In place of calculations or measurements, all entries below give a machine-learned model's estimate of what the named method would yield. Some random noise has been added.

Our ML-predicted r2SCAN estimate of the work of separation for an overlayer of Al(111) on Al-ended aluminium diboride-type AlB2(0001) with H at 1/3 monolayer coverage at the buried interface (remark: not checked against measurements) is 1.3 J/m2.
The value we adopt for the ML-predicted r2SCAN work of adhesion (energy per area to part the interface into relaxed surfaces, leaving the impurity where the energy is lower) of CaO(110) (rock salt structure) coated with Cd(0001), with Si at an areal density of 12.4 nm^-2 at the boundary (remark: not checked against measurements) is about 0.9 J/m2.
According to ML-predicted r2SCAN+rVV10, the relaxed separation work for TiN(001) (rock salt structure) covered first with 8.7e14 Cl atoms per square centimetre and then with Au(001) (remark: this method has passed no lab check, and failed one on pairs that react) equals 0.6 J/m2.
Result for a layer of CuZn(110) on a substrate of Ni2Si(210) (Co2Si structure) with Cr at a coverage of 1/2 ML sandwiched between them (remark: not checked against measurements), ML-predicted r2SCAN level, relaxed separation energy per unit area: 2.8 J/m2.
Density functional theory with ML-predicted r2SCAN+rVV10 puts the relaxed separation work (lower of the values for leaving the impurity on the film or on the substrate) for the Au(001)-on-ZnF2(110) (rutile structure) interface carrying B impurities at 4.8e14 cm⁻² (remark: this method failed a lab check: a work of adhesion's change between two substrates) at 0.61 J/m².
Estimated relaxed work of adhesion for the Ba(110)-on-calcium hexaboride-type LaB6(111) interface carrying 11.4 atoms of B per square nanometre (remark: this method has passed no lab check, and failed one on pairs that react) (ML-predicted r2SCAN+rVV10): 2.17 J/m².
The ML-predicted r2SCAN+rVV10 functional places the interfacial work of separation for the Ti(0001)/ScN(001) (rock salt structure) stack with C at a dose of 8.9e14 cm^-2 between the layers (remark: this method failed its lab check) at 2.1 J/m².
Property: separation energy per unit area (after relaxation, impurity kept on the side that minimizes the energy); system: an interface holding 0.32 ML of B between Os(0001) and Ni2Si(210) (Co2Si structure) (remark: not checked against measurements); ML-predicted r2SCAN value: about 3.4 J/m².
The ML-predicted r2SCAN+rVV10 prediction for the relaxed adhesion energy (work per area to split the interface, minimized over which surface keeps the impurity) of a layer of Ru(0001) on a substrate of tugarinovite-type MoO2(-101) with 3.7 atoms of Cl per square nanometre sandwiched between them (remark: this method has passed no lab check, and failed one on pairs that react) is 0.97 J/m².
Result for the Ta(110)/Ti2N(111) (anti-rutile structure) boundary decorated with Mg at a coverage of 0.50 ML (remark: not checked against measurements), ML-predicted r2SCAN level, relaxed work of separation (impurity left on the energetically preferred surface): 1.4 J/m2.
Applied to Ir(111) on A-type sesquioxide-type La2O3(0001) with B at an areal density of 7.5 nm^-2 where the two meet (remark: this method failed a lab check: a work of adhesion's change between two substrates), ML-predicted r2SCAN+rVV10 gives the relaxed film-substrate work of separation as about 2.41 J/m2.
